Zn$_{2}$NBr (#157), at 300 K by ML-r2SCAN -> lattice thermal conductivity without isotope scattering 2.47 W/(m·K)
Tl$_{4}$B$_{6}$O$_{15}$ (#146), vacant boron site by ML-HSE06 (remark: further charges may be stable) -> (+/0) CTL above the VBM 1.60 eV
Y3Bi2Fe (P-3m1) by ML-r2SCAN -> intrinsic resistivity at 300 K 66 uOhm cm
K$_{2}$LiTiAs$_{2}$ (#72) by ML-r2SCAN+rVV10 -> compression modulus 28.8 GPa
AlSb/In$_{x}$Al$_{1-x}$Sb (x = 0.0625) heterostructure, coherently strained to (001)-oriented Al$_{0.5}$Ga$_{0.5}$Sb by ML-HSE06+SOC (remark: this method failed a lab check) -> CBO (second layer − the first layer) 0.00 eV
Mg4GaBi (Pmc21) by ML-r2SCAN -> bare plasma frequency ω$_{pl}$ 3.71 eV
KTbS$_{2}$ (#166) by ML-r2SCAN and r2SCAN+rVV10 -> high-frequency dielectric constant ε$_{∞}$ 4.57
NbPt$_{6}$Cu (1 0 0) surface (#123) by ML-r2SCAN -> surface energy σ 2.16 J m⁻²
Be$_{4}$VCdGe$_{10}$Sb$_{4}$Te$_{4}$ (#18) by ML-r2SCAN+rVV10 -> modulus of rigidity 39.2 GPa
CaBi2 on Si(110), with segregated Sb by ML-r2SCAN with HSE06 band edges (remark: this method failed a lab check) -> electron injection barrier 0.53 eV
VY2O4 (C2/c) by ML-r2SCAN+U and HSE06 -> high-frequency dielectric constant ε$_{∞}$ 4.39
V3Pt on amorphous SiO2 by ML-r2SCAN (remark: a learned potential made the glass; this method failed a lab check) -> effective work function (EWF) 4.22 eV